Surrogate-model predictions for known or invented materials (not first-principles results)

- a-Ge39Se49S12: ML-r²SCAN+rVV10 (remark: a learned potential made the glass) E 21.7 GPa
- Ba2CaCuCr2Br14 (space group C2/c), at 300 K: ML-r²SCAN+U isotopically pure lattice thermal conductivity 0.48 W m⁻¹ K⁻¹
- Ti25In10Nb65 amorphous alloy: ML-r²SCAN (remark: a learned potential made the glass) static relative permittivity 18.1
- Mg3Pd2Si4 (space group C2/m, #12): ML-r²SCAN formation energy -0.33 eV/atom
- Cu3AlO6 (space group Ia-3, #206): ML-r²SCAN and HSE06 high-frequency relative permittivity 9.0
- RaTiO3 (space group P2_1/c, #14): ML-r²SCAN+rVV10 estimated energy band gap 4.32 eV
- amorphous Si69Fe18Ge13 oxide: ML-r²SCAN (remark: a learned potential made the glass) static relative permittivity 4.74
- Tl2MgSiO4 (space group Pc, #7), (101)-oriented surface: ML-r²SCAN IP 5.26 eV
- Cs10Ge4Te3 (space group R3m, #160): ML-r²SCAN+rVV10 estimated energy band gap 1.38 eV
- CrAsTe (space group P213), Cr on As's site, in the growth that favours it most: ML-r²SCAN+rVV10 with HSE06 band edges (remark: further charges may be stable) formation energy ΔEf with the Fermi level at the center of the bandgap 1.76 eV
- ordered Sn0.5Ge0.5Se2 (space group I-4, #82): ML-r²SCAN+rVV10 hole mass 0.92 m₀
- In4SbN3 (space group P-43m, #215): ML-PBEsol shear modulus 32.0 GPa
- O-terminated diamond(001) contacted by VPt3: ML-r²SCAN interfacial energy -1.63 J/m^2
- CuPd(110) in contact with scandium oxide (110): ML-r²SCAN+rVV10 with HSE06 band edges n-type Schottky barrier height 2.74 eV
- amorphous B0.8Ga0.2O1.5 on 4H-SiC: ML-r²SCAN with hybrid band edges (remark: a learned potential made the glass; this method failed a lab check) conduction band offset (insulator relative to the semiconductor) 2.15 eV
- C14H13V5O2S (space group P-1, #2): ML-r²SCAN+rVV10 me* 10.4 m₀
- Ca2HfB7W (space group Amm2, #38): ML-r²SCAN plasma frequency 3.08 eV
- SrCaSi2O6 (space group Pm-3m), at 300 K: ML-r²SCAN+U isotopically pure lattice thermal conductivity 13.7 W m⁻¹ K⁻¹
- amorphous Ge26Si34Se23Te17: an ML model of a learned potential specific mass 4.14 g/cc
- PdIr4 (space group Ccce, #68), (010)-oriented surface: ML-r²SCAN surface formation energy 2.28 J/m^2
- Pm7Mn9O28 (space group Cm, #8), neutral v_O, O-rich: ML-r²SCAN+U E_f 1.85 eV
- V2Mn4Al3 (space group P-3m1, #164): ML-r²SCAN (remark: without LO-TO splitting) ω_max(Γ) 361 cm-1
- BaYScTe2Se2 (space group P-1): ML-HSE06 high-frequency relative permittivity 6.76
- two-layer NbFeS3: ML-r²SCAN+rVV10 (remark: this method failed a lab check) work of separation 0.331 J/m^2
- AuInSeS (space group I212121), (011) surface: ML-r²SCAN surface formation energy 0.33 J/m^2
- Cs2Ba(NO3)4 (space group P-1), (-121) surface, from the bulk band edges: ML-HSE06 IP 7.74 eV
- phosphorene monolayer supported on hafnium(0001): ML-r²SCAN+rVV10 unrelaxed work of separation W_sep 5.05 J/m^2
- Fe3CoAl4 (space group P4/mmm, #123), (110)-oriented surface: ML-RPBE S adsorption energy (RPBE) -1.87 eV
- barium(110) in contact with ruthenium dioxide (100): ML-r²SCAN+rVV10 (remark: this method failed a lab check) work of separation 3.40 J/m^2
- PdPt7Cu4 (space group P-3m1, #164): ML-r²SCAN plasma frequency 6.60 eV
- Cs3KBr2O2 (space group Cmce, #64): ML-r²SCAN+rVV10 formation energy -1.61 eV/atom
- amorphous Mg53As47 oxynitride with 7% N: ML-r²SCAN with HSE06's shift (remark: a learned potential made the glass; this method failed a lab check) estimated E_Tauc 4.22 eV